Machine-learning estimates, not calculations

According to ML-estimated HSE, a Li–P defect pair (Li<sub>i</sub>–P<sub>Te</sub>) in CdTe (cadmium(II) telluride) has a binding energy (positive if they attract) (between neutral defects) of 2 eV.

According to ML-predicted HSE, Ba on Ga's site next to interstitial Li in beta-Ga2O3 (C2/m) has a binding energy (positive if they attract) (Fermi level at the conduction band's bottom) of 0.7 eV.

According to ML-estimated HSE, Cu on Ga's site next to Fe on Ga's site in zinc-blende GaAs (F-43m) has a binding energy (positive if they attract) (between neutral defects) of 0.19 eV.

According to surrogate HSE, Cu on Hf's site next to Sn on Hf's site in HfO2 (Pca21) has a binding energy (positive if they attract) (Cu_Hf(-1) + Sn_Hf(0) → Cu_Hf–Sn_Hf(-1)) of 0.35 eV.

According to surrogate HSE, a Mn–Zn defect pair (Mn<sub>i</sub>–Zn<sub>Ga</sub>) in GaP (gallium monophosphide) has a binding energy (positive if they attract) (Fermi level at the conduction band's bottom) of 0.21 eV.

According to ML-predicted r²SCAN, vacancy-assisted diffusion of substitutional Cu on In sites in bixbyite diindium trioxide (-4 charge state) has a migration barrier of 1.92 eV.

According to ML-estimated r²SCAN, vacancy-assisted diffusion of substitutional Se on Te sites in ZnTe (zinc telluride) (+2 charge state) has a migration barrier of 1.53 eV.

According to surrogate HSE, Ca on Zr's site next to S on O's site in HfZrO4 (Pc) (an ordered alloy) has a binding energy (positive if they attract) (Ca_Zr(-2) + S_O(+2) → Ca_Zr–S_O(0)) of 1.19 eV.

At the ML-predicted HSE level, a Li–Cd defect pair (Li<sub>In</sub>–Cd<sub>In</sub>) in InP (indium monophosphide) shows a binding energy (positive if they attract) (Fermi level at the valence band's top) of 0.57 eV.

At the surrogate r²SCAN level, Zr<sub>i</sub> diffusion in zinc-blende boron monoarsenide (+2 charge state) shows a migration barrier of 2.33 eV.

At the estimated HSE level, a Sr–P defect pair (Sr<sub>W</sub>–P<sub>W</sub>) in 2H-tungsten(IV) selenide shows a binding energy (positive if they attract) (P_W(-1) + Sr_W(-1) → P_W–Sr_W(-2)) of 0.69 eV.

According to ML-HSE, Ti on Al's site next to interstitial C in wurtzite AlN (P63mc) has a binding energy (positive if they attract) (Ti_Al(+1) + C_i(+4) → Ti_Al–C_i(+5)) of -2.2 eV.